Approximate values from a learned model for possibly hypothetical materials (not first-principles results)

Y3Mo2Cu2Sb4 (P-3m1) / ML-r²SCAN / resistivity × MFP along the best axis: 29 ×10⁻¹⁶ Ω m²